Estimated by a model fitted to DFT

film of monoclinic ZrS$_{3}$(001) on tetragonal Ba$_{3}$SiO$_{5}$(112)
functional: ML-r2SCAN+rVV10
work of interfacial separation: 0.39 J m-2

Fddd TiSi2(111) on Fdd2 Sr3As4(010)
functional: ML-r2SCAN+rVV10
remark: this method failed a lab check: work of separation
work of interfacial separation: 1.12 J m-2

film of tetragonal Sr$_{4}$As$_{2}$O(001) on tetragonal Ba$_{2}$ZrO$_{4}$(001)
functional: ML-r2SCAN+rVV10
work of interfacial separation: 0.66 J m-2

film of hexagonal Nd(0001) on orthorhombic VB(001)
functional: ML-r2SCAN+rVV10
work of interfacial separation: 3.39 J m-2

Fm-3m Co(110) on P42/mnm MoO2(100)
functional: ML-r2SCAN+rVV10
work of interfacial separation: 1.85 J m-2

film of CsCl-type HoRh(110) on hexagonal Hf$_{5}$Ge$_{3}$(10$\bar{1}$0)
functional: ML-r2SCAN+rVV10
work of interfacial separation: 3.31 J m-2

Pt(111) on BeAl2O4(101) (olivine structure)
functional: ML-r2SCAN+rVV10
remark: this method failed a lab check: a work of adhesion's change between two substrates
work of separation (WoS): 1.43 J m-2

film of hexagonal MoC(11$\bar{2}$0) on face-centered cubic Rh(111)
functional: ML-r2SCAN+rVV10
work of interfacial separation: 4.75 J m-2

Fm-3m VN(100) on Pm-3m NdHg(111)
functional: ML-r2SCAN+rVV10
work of interfacial separation: 1.77 J m-2

Pm-3m NdCd(110) on R-3m NaLuS2(10-14)
functional: ML-r2SCAN+rVV10
remark: this method failed a lab check: work of separation
work of interfacial separation: 1.07 J m-2

film of rutile-type CoF$_{2}$(100) on cubic CdTe(100)
functional: ML-r2SCAN+rVV10
work of interfacial separation: 0.42 J m-2

film of rhombohedral Bi(01$\bar{1}$2) on CdI2-type PdTe$_{2}$(0001)
functional: ML-r2SCAN+rVV10
work of interfacial separation: 0.58 J m-2

film of rhombohedral Sb(0001) on trigonal CaZn$_{2}$As$_{2}$(0001)
functional: ML-r2SCAN+rVV10
remark: this method failed a lab check: work of separation
work of interfacial separation: 0.65 J m-2

Ga(010) on a HfN(001) (rock salt type) substrate
functional: ML-r2SCAN+rVV10
remark: this method has passed no lab check, and failed one on pairs that react
work of separation (WoS): 2.11 J m-2

film of scheelite-type SrZnF$_{4}$(101) on cubic BAs(110)
functional: ML-r2SCAN+rVV10
work of interfacial separation: 1.18 J m-2

Ce(001) on a TaN(110) (rock salt structure) substrate
functional: ML-r2SCAN+rVV10
remark: this method has passed no lab check, and failed one on pairs that react
work of separation (WoS): 3.75 J m-2

film of trigonal La$_{2}$O$_{3}$(0001) on tetragonal CdSiAs$_{2}$(110)
functional: ML-r2SCAN+rVV10
work of interfacial separation: 0.71 J m-2

Im-3m Mo(110) on F-43m GaSb(110)
functional: ML-r2SCAN+rVV10
remark: this method failed a lab check: work of separation
work of interfacial separation: 2.62 J m-2

film of tetragonal TaO$_{2}$(101) on tetragonal HfH$_{2}$(101)
functional: ML-r2SCAN+rVV10
work of interfacial separation: 1.97 J m-2

Fm-3m LiBr(110) on P-43m Cu3VS4(110)
functional: ML-r2SCAN+rVV10
work of interfacial separation: 0.67 J m-2

film of hexagonal Pt$_{2}$Si$_{3}$(0001) on hexagonal La(0001)
functional: ML-r2SCAN+rVV10
work of interfacial separation: 3.49 J m-2

film of cubic LuMg(100) on hexagonal Ho(10$\bar{1}$0)
functional: ML-r2SCAN+rVV10
work of interfacial separation: 2.32 J m-2

film of A15 Nb$_{3}$Au(110) on cubic YSb(100)
functional: ML-r2SCAN+rVV10
work of interfacial separation: 2.23 J m-2

Pnma Ni3B(010) on P63/mmc BN(0001)
functional: ML-r2SCAN+rVV10
remark: this method failed a lab check: work of separation
work of interfacial separation: 1.26 J m-2

I4/mcm CoSn2(110) on C2/m MgMoO4(110)
functional: ML-r2SCAN+rVV10
remark: this method failed a lab check: work of separation
work of interfacial separation: 0.39 J m-2

film of monoclinic XeF$_{4}$(10$\bar{2}$) on tetragonal InGaP$_{2}$(001) [zincblende (100)]
functional: ML-r2SCAN+rVV10
work of interfacial separation: 1.67 J m-2

film of HfO$_{2}$(001) (Pbca) on monoclinic BiVO$_{4}$(010)
functional: ML-r2SCAN+rVV10
work of interfacial separation: 2.17 J m-2

film of CaF2-type NiSi$_{2}$(110) on body-centered cubic W(110)
functional: ML-r2SCAN+rVV10
work of interfacial separation: 4.45 J m-2

film of body-centered cubic Nb(110) on cubic CsBr(110)
functional: ML-r2SCAN+rVV10
remark: this method failed a lab check: work of separation
work of interfacial separation: 0.47 J m-2

film of monoclinic TaAs$_{2}$(10$\bar{1}$) on monoclinic Ni$_{3}$Sn$_{4}$(001)
functional: ML-r2SCAN+rVV10
work of interfacial separation: 1.47 J m-2

Amm2 KNbO3(100) on Pm-3m SrTiO3(110)
functional: ML-r2SCAN+rVV10
work of interfacial separation: 0.82 J m-2

film of orthorhombic PtSi(100) on hcp Er(0001)
functional: ML-r2SCAN+rVV10
work of interfacial separation: 4.04 J m-2